crystal, theory, remark, electron barrier from the first layer into the second [eV]
Ca0.5Pb0.5Hf0.5Ti0.5O3/LaAl0.5Y0.5O3 on Sr0.5Pb0.5ZrO3(001), an ML model of a dielectric-dependent hybrid with spin–orbit coupling, this method failed a lab check, 2.37
KNb₀.₅Sb₀.₅O₃/LaSc₀.₅In₀.₅O₃ heterojunction on Sr₀.₅Ca₀.₅HfO₃(001), an ML model of a dielectric-dependent hybrid with spin–orbit coupling, this method failed a lab check, 2.49
LaLu0.5In0.5O3/LaSc0.5In0.5O3 on BaSnO3(001), an ML model of a dielectric-dependent hybrid with spin–orbit coupling, this method failed a lab check, 0.19
AgNbO₃/YLuO₃ heterojunction on PbSn₀.₇₅Ti₀.₂₅O₃(001), an ML model of a dielectric-dependent hybrid with spin–orbit coupling, this method failed a lab check, 3.75